Properties predicted by machine learning for materials that may not exist.

compound; space group; theory; bulk elastic modulus [GPa]
BCuPd2; Cmcm, orthorhombic; ML-DFT-r2SCAN; 189
Br3Li6N; Fm-3m, cubic; ML-DFT-r2SCAN; 30.2